These calculated values have been blurred a little, so none is exact

With approximate HSE06 hybrid DFT, we obtain for Mg on Ti's site next to interstitial H in anatase TiO2 (I41/amd) (remark: the host may rearrange around Mg_Ti–H_i(+2); the host may rearrange around Mg_Ti(+2)) a binding energy (positive if they attract) (Fermi level at the host's own trapped hole's level) of -0.09 eV.
Calculations on O migration by the interstitial mechanism in SiC (P63mc) (4H, charge -2) with approximate r2SCAN meta-GGA yield a migration barrier (within the (0 0 1) plane) of 2.31 eV.
With approximate HSE06 hybrid DFT, we obtain for oxygen-site nitrogen paired with zinc-site aluminum in ZnO (zinc oxide) a binding energy (positive if they attract) (Fermi level at the conduction band's bottom) of 0.53 eV.
Calculations on Ca on Al's site next to interstitial H in wurtzite AlN (P63mc) with approximate HSE06 hybrid DFT yield a binding energy (positive if they attract) (Ca_Al(-1) + H_i(-1) → Ca_Al–H_i(-2)) of -0.14 eV.
Calculations on silicon-site magnesium paired with silicon-site magnesium in beta-silicon nitride with approximate HSE06 hybrid DFT yield a binding energy (positive if they attract) (Mg_Si(-2) + Mg_Si(-1) → Mg_Si–Mg_Si(-3)) of -0.55 eV.
With approximate HSE06 hybrid DFT, we obtain for zirconium-site yttrium paired with zirconium-site lanthanum in HfZrO₄ (HZO) (#7) (an ordered alloy) a binding energy (positive if they attract) (between neutral defects) of 0.75 eV.
With approximate HSE06 hybrid DFT, we obtain for Be on Ga's site next to Mg on Ga's site in beta-Ga2O3 (C2/m) a binding energy (positive if they attract) (Be_Ga(0) + Mg_Ga(0) → Be_Ga–Mg_Ga(0)) of 1.12 eV.
With approximate r2SCAN meta-GGA, we obtain for Inᵢ diffusion in ZnSe (zinc selenide) (q=+3) a migration barrier (in all three dimensions) of 2.04 eV.
With approximate HSE06 hybrid DFT, we obtain for hydrogen in an interstitial position paired with molybdenum-site niobium in 2H-molybdenum disulphide a binding energy (positive if they attract) (Nb_Mo(-1) + H_i(+1) → Nb_Mo–H_i(0)) of 0.44 eV.
With approximate HSE06 hybrid DFT, we obtain for gallium-site zinc paired with nitrogen-site carbon in GaN (gallium nitride) a binding energy (positive if they attract) (C_N(-1) + Zn_Ga(-1) → C_N–Zn_Ga(-2)) of -1.25 eV.
With approximate HSE06 hybrid DFT, we obtain for lanthanum-site zirconium paired with lanthanum-site hafnium in A-lanthana a binding energy (positive if they attract) (Hf_La(+1) + Zr_La(-1) → Hf_La–Zr_La(0)) of 0.55 eV.
With approximate HSE06 hybrid DFT, we obtain for C on O's site next to La on Hf's site in HfO2 (Pca21) a binding energy (positive if they attract) (C_O(-1) + La_Hf(-1) → C_O–La_Hf(-2)) of 0.05 eV.